Estimated by a model fitted to DFT

According to estimated HSE06, a single F atom replacing O and one Ta atom in place of a host Hf atom on neighbouring sites in hafnon, HfSiO4 has a binding energy (attraction positive) for F_O(-1) + Ta_Hf(-1) → F_O–Ta_Hf(-2) of 0.4 eV.

At the ML-HSE06 level, the Cl_O substitutional defect as a nearest neighbour of a single F atom replacing O in A-type La2O3 (remark: shallow levels aren't counted) shows a transition level for -1/-2 relative to the VBM of 5.1 eV.

At the ML-estimated HSE06 level, the V_O-Cu_i pair in monoclinic ZrO2 (remark: shallow levels aren't counted) shows a +3/+1 thermodynamic level (from VBM) of 3.22 eV.

According to ML-r2SCAN, Ni on Co moving with a neighbouring V_Co in Co [P63/mmc] (hcp) has an activation energy for migration of 0.81 eV.

According to ML-estimated HSE06, the nearest-neighbour pair of one Li atom in place of a host Ge atom and As at a site normally held by Ge in hexagonal GeO2 has a fixed-charge binding energy (q = -2) of 2.36 eV.

According to ML-HSE06, the nearest-neighbour configuration of Ga at a site normally held by Hf and La occupying one Hf site in HfZrO4 [Pc] (an ordered alloy) (remark: shallow levels aren't counted) has a position of the 0/-2 level above the VBM of 1.28 eV.

At the ML-predicted HSE06 level, the nearest-neighbour configuration of one O atom in place of a host P atom and a vacant In site in zinc-blende InP [F-43m] (remark: shallow levels aren't counted) shows a 0/-1 charge-state transition energy above the VBM of 0.43 eV.

At the ML-HSE06 level, Re interstitial in the +2 charge state in Si (diamond-cubic) shows a migration enthalpy of 1.49 eV.

According to estimated HSE06, F substituting for As paired with a P atom occupying an As site in zinc-blende AlAs [F-43m] has a reaction energy gain for F_As(+1) + P_As(0) → F_As–P_As(+1) of 0.2 eV.

At the surrogate HSE06 level, Ge-site Sb with an adjacent Ge vacancy in charge state -2 in Ge (diamond-cubic) shows a long-range migration barrier of 0.96 eV.

At the surrogate HSE06 level, a complex of substitutional Ca on the In site and an interstitial Fe atom at nearest-neighbour separation in bixbyite In2O3 [Ia-3] shows a binding energy for Ca_In(-1) + Fe_i(+3) → Ca_In–Fe_i(+2) of 1.71 eV.

According to ML-predicted r2SCAN, the interstitial He atom in fcc Ir has a rate-limiting migration barrier of 0.44 eV.

At the ML-HSE06 level, the nearest-neighbour configuration of an interstitial Mn atom and the Mg_Ti substitutional defect in rutile TiO2 shows a stabilization energy of the pair in Mg_Ti(-2) + Mn_i(+4) → Mg_Ti–Mn_i(+2) of 0.86 eV.

According to surrogate HSE06, the La_Al-Li_Al pair in wurtzite AlN (remark: shallow levels aren't counted) has a transition level above valence band (+2/+1) of 0.07 eV.

At the surrogate HSE06 level, Ag on C's site next to Zn on Si's site in 4H-SiC (remark: shallow levels aren't counted) shows a CBM-referenced depth of ε(+1/0) of 2.45 eV.

At the ML-HSE06 level, Ga occupying one Si site immediately neighbouring Sn occupying one Si site in alpha-quartz SiO2 shows a binding energy (positive if they attract) (Fermi level at mid-gap) of -0.05 eV.

According to ML-predicted HSE06, a single Hf atom replacing Ga and the N_i defect on neighbouring sites in zinc-blende GaP has a complex binding energy with E_F at the valence band's top of 0.01 eV.

According to surrogate HSE06, Y on Ga's site next to interstitial Cl in zinc-blende GaAs [F-43m] (remark: shallow levels aren't counted) has a location of ε(+1/-1) above the valence band edge of 0.71 eV.

According to surrogate HSE06, the Y_Hf substitutional defect adjacent to a vacant Hf site in m-HfO2 (remark: shallow levels aren't counted) has a position of the -1/-3 level above the VBM of 2.16 eV.

At the ML-estimated HSE06 level, a complex of Ca replacing a Ga atom and Mn substituting for Ga in β-Ga2O3 shows a reaction energy gain for Ca_Ga(0) + Mn_Ga(+2) → Ca_Ga–Mn_Ga(+2) of 0.44 eV.

According to estimated HSE06, the B_In-Cr_i pair in InGaZnO4 [P2/m] (an ordered alloy) has a neutral-state association energy of 1.14 eV.

At the estimated r2SCAN level, interstitially diffusing Ru, q = +1 in rhombohedral YOF shows a migration energy of 2.12 eV.

According to estimated HSE, a S dopant on an O site complexed with interstitial vanadium in α-aluminum(III) oxide (remark: shallow levels aren't counted) has a (5+/3+) level relative to the valence band maximum of 0.58 eV.

At the ML-estimated HSE06 level, a single Nb atom replacing Mo directly beside one F atom in place of a host S atom in 2H-MoS2 shows a E_B (neutral) of 1.35 eV.